These calculated values have been blurred a little, so none is exact

approximate r2SCAN run on SiO2, Pd on interstitial sites, q = +1, α-quartz, unpaired electrons: 1 finished: diffusion barrier (along [0 0 1]) = 0.22 eV
approximate HSE06 run on wurtzite GaN, substitutional Ca on the Ga sublattice next to Cd replacing a Ga atom finished: neutral complex dissociation energy = 0.84 eV
approximate r2SCAN run on CdTe [F-43m], diffusing Ru interstitials in the +2 charge state, zinc-blende, unpaired electrons: 4 (remark: The search reached its limit of time before it had tried every likely hop, so a lower path is likelier than usual) finished: hopping barrier for long-range diffusion (in all three dimensions) = 0.25 eV
approximate HSE06 run on beta-Ga2O3, Al at a Ga site paired with Mg in place of one Ga atom finished: energy gain upon Al_Ga(0) + Mg_Ga(-1) → Al_Ga–Mg_Ga(-1) = 0.02 eV